Machine-learning estimates for real and hypothetical materials (not first-principles results):

tetragonal AlInP2 (100) [zincblende (110)] deposited on cubic CdS (110)
functional: ML-r²SCAN+rVV10 with HSE06 band edges
valence offset (film less substrate): 0.9 eV

non-crystalline LaGaTe (atomic ratio La:Ga:Te = 40:6:54)
functional: ML-r²SCAN+rVV10
remark: a learned potential made the glass
formation energy: -1.3 eV/atom

Mg2Ti3O8 (space group P6_3mc)
functional: ML-r2SCAN
hole mass: 5 m_e

HfCeGe2O8 (space group I-4m2)
functional: ML-r2SCAN
remark: without LO-TO splitting
highest zone-center phonon frequency: 848 cm-1

cubic RhSi (100)/cubic CaSe (100) contact
functional: ML-r²SCAN+rVV10 with HSE06 band edges
remark: this method failed a lab check
electron barrier: 1.3 eV

(11-3)-oriented Fe5N2 surface (space group C2/c)
functional: ML-r²SCAN+rVV10
surface energy: 1.9 J/m2

2L-CoS3
functional: ML-r²SCAN+rVV10
remark: this method failed a lab check
work of separation: 0.61 J/m²

Y12Co5Ge (space group Immm)
functional: ML-r2SCAN
plasma frequency: 1.4 eV

TiIr on Si(111)
functional: ML-r2SCAN
interface energy: 0.2 J/m²

monolayer Bi2Se3 on VTe2
functional: ML-r²SCAN+rVV10 with HSE06 band edges
remark: this method failed a lab check
electron barrier: -0.4 eV

Zn(0001) on Ti-ended CaTiO3(010) (orthorhombic perovskite structure)
functional: ML-r²SCAN+rVV10 with HSE06 band edges
electron barrier: 0.4 eV

TiNb2S6 (space group P6_3/mcm)
functional: ML-r2SCAN
bulk modulus: 36 GPa